Estimates only: a machine-learned model predicted what each named method would give, and no value below is a calculation or measurement. Some random noise has been added.

For reference, the surrogate r2SCAN segregation energy (best interface site versus semiconductor bulk, negative values favour pile-up) for Bi on a host lattice site at the Cr3Si/Si(001) interface (remark: an idealized interface) is -0.6 eV.
Modelling the vanadium interstitial at the boundary between Si(110) and a film of Ir2Si (remark: an idealized interface) with surrogate r2SCAN, one finds that the best-site segregation energy is -2.5 eV.
Surrogate r2SCAN puts the segregation energy (energy change on moving the dopant from inside the semiconductor to its most stable interface site) for interstitial vanadium at the interface of CaGe2 on Si(111) (remark: an idealized interface) at about -1.0 eV.
For Cr at an interstitial site at the buried interface of Ru2Si (Co2Si type)-covered Ge(110) (remark: an idealized interface), surrogate r2SCAN gives the bulk-to-interface segregation energy as -3.5 eV.
System: the In_Si substitutional defect at the interface that Si(110) forms with Cr3Si (remark: an idealized interface); functional: surrogate r2SCAN; solute segregation energy (energy with the dopant at its preferred interface site less that with it in the semiconductor): -1.8 eV.
When a single C atom replacing Si at the Si(001) face beneath a layer of amorphous Ho2Si2O7 (remark: an idealized interface; a learned potential made the glass) is treated with surrogate r2SCAN, the segregation energy is -1.6 eV.
Method: surrogate r2SCAN; property: interface segregation energy (referenced to the dopant inside the semiconductor, negative if the best interface site attracts it); structure: Mg substituting for Si at the interface of amorphous Al0.6Hf0.4O1.7 on SiGe(001) (remark: an idealized interface; a learned potential made the glass); value: about -1.1 eV.
Surrogate r2SCAN interface segregation energy for substitutional As at the interface between amorphous Ta0.8B0.2O2.3 and Si3Ge(001) (remark: an idealized interface; a learned potential made the glass): -0.4 eV.
